Output of a DFT surrogate for possibly hypothetical materials.

Calculations on Y_i in cubic CaY2Al6O13 (Fd-3m) (in the growth environment that most promotes this defect) with ML-r2SCAN with HSE06 band edges (remark: further charges may be stable) yield a formation energy ΔEf with the Fermi level at the center of the bandgap of 2.49 eV.
With ML-r²SCAN, we obtain for triclinic Zr6RhN (P-1) a formation energy of -0.71 eV atom⁻¹.